Surrogate-model predictions

orthorhombic CaAg(010) deposited on cubic Rb2O(111) | ML-r2SCAN+rVV10 (remark: this method failed a lab check: work of separation) | work of separation: 0.6 J/m²
cubic Co2MnGa(100) deposited on hexagonal MoN(10-10) | ML-r2SCAN+rVV10 | work of separation: 4.3 J/m²
tetragonal Sr3Ti2O7(001) deposited on ilmenite-type CaSnO3(10-14) | ML-r2SCAN+rVV10 | work of separation: 0.8 J/m²
tetragonal Ta2Si(101) deposited on trigonal ZrSe2(0001) | ML-r2SCAN+rVV10 (remark: this method failed a lab check: work of separation) | work of separation: 1.3 J/m²
rhombohedral Ti5Al2C3(0001) deposited on cubic MgAu(110) | ML-r2SCAN+rVV10 | work of separation: 3.2 J/m²
I4/mmm In(001) on P-1 HfZrO4(110) [baddeleyite (110)] | ML-r2SCAN+rVV10 (remark: this method failed a lab check: work of separation) | work of separation: 0.8 J/m²
tetragonal Sr2Nb5O9(001) deposited on WC-type ZrTe(10-10) | ML-r2SCAN+rVV10 | work of separation: 1.1 J/m²
I4/mcm TiSb2(112) on Pm-3m VIr3(111) | ML-r2SCAN+rVV10 | work of separation: 3.1 J/m²
Co(0001) on TaB(101) (CrB structure) | ML-r2SCAN+rVV10 (remark: this method has passed no lab check, and failed one on pairs that react) | work of separation: 4 J/m²
hexagonal TaB2(10-12) deposited on orthorhombic RuSb2(010) | ML-r2SCAN+rVV10 (remark: this method failed a lab check: work of separation) | work of separation: 2.3 J/m²
hexagonal BaNiO3(10-10) deposited on hexagonal Al5C3N(0001) | ML-r2SCAN+rVV10 | work of separation: 0.8 J/m²
orthorhombic NiSi(001) deposited on rhombohedral NaTlO2(10-14) | ML-r2SCAN+rVV10 (remark: this method failed a lab check: work of separation) | work of separation: 2.5 J/m²
cubic YPt3(110) deposited on hexagonal LaCu2(0001) | ML-r2SCAN+rVV10 | work of separation: 3.8 J/m²
tetragonal SrTiN2(001) deposited on rhombohedral RbTmS2(10-11) | ML-r2SCAN+rVV10 | work of separation: 0.5 J/m²
cubic LiBr(100) deposited on tetragonal Cu2CdSiTe4(103) | ML-r2SCAN+rVV10 | work of separation: 0.2 J/m²
cubic K2Pt(111) deposited on TiO2(101) [P42/mnm] | ML-r2SCAN+rVV10 | work of separation: 0.6 J/m²